We used a machine-learned model to estimate what the named method would give for every value below; these are not calculations or measurements. Some random noise has been added.

The surrogate HSE06 value of the defect-defect binding energy for substitutional Pt on the Si site and the Zn interstitial side by side in SiO2 (remark: all defects neutral) is about 6.65 eV.
The surrogate HSE06 prediction for the pair binding energy (neutral charge states, negative if unbound) of GaN containing the Si_N substitutional defect and the Au_i defect as nearest neighbours is 1.3 eV.
Note on the first-neighbour pair formed by the Li interstitial and the Al_i defect in bulk hexagonal BN (remark: all defects neutral): pair binding energy with surrogate HSE06 is 2.3 eV.
For reference, the surrogate HSE06 binding energy for the vanadium interstitial and the Se-on-O substitution side by side in Sc2O3 (remark: all defects neutral) is 0.0 eV.
For a system consisting of the Nb interstitial and the Si_Hf substitutional defect on neighbouring sites in monoclinic HfO2, the surrogate HSE06 neutral complex binding energy is about 3.37 eV.
[surrogate HSE06] The binding energy (separated minus paired, all defects neutral) for a single Zn vacancy in the first coordination shell of a single vanadium interstitial in ZnS is 6.4 eV.
With exchange and correlation described by surrogate HSE06, the pair binding energy (energy of the isolated neutral defects minus that of the neutral pair) for a pair of adjacent defects in WSe2 (P63/mmc) comprising one Pt atom in an interstitial position and one Ba atom in place of a host W atom is 1.7 eV.
For the neutral-pair binding energy (positive when the pair is more stable than its separate neutral parts) of a pair of adjacent defects in InP (F-43m) comprising Ge on the In sublattice and Nb at an interstitial site, surrogate HSE06 yields 0.4 eV.
Next is the first-neighbour pair formed by substitutional F on the O site and interstitial F in Y2O3, where surrogate HSE06 puts the association energy (energy released on pairing, with all species neutral) at 4.26 eV.
Question: For the nearest-neighbour configuration of Mo substituting for Ga and Cl occupying one P site in GaP (F-43m), what is the pairing energy (isolated neutral defects minus neutral pair, positive if bound) in surrogate HSE06? Answer: 0.3 eV.
Question: For a single Sb vacancy as a nearest neighbour of a single Sn atom replacing Ga in GaSb (F-43m), what is the binding energy (neutral pair relative to its separate neutral parts, positive if bound) in surrogate HSE06? Answer: 1.9 eV.
The short answer is that the surrogate HSE06 neutral binding energy (referenced to the two isolated neutral defects, positive if pairing is favoured) for Br occupying one S site and Te on the S sublattice on neighbouring sites in ZnS is about 0.2 eV.
For the 1NN complex of a single C interstitial with one Sc atom in place of a host Ga atom in GaP (F-43m), the neutral-pair binding energy at the surrogate HSE06 level of theory is 1.04 eV.
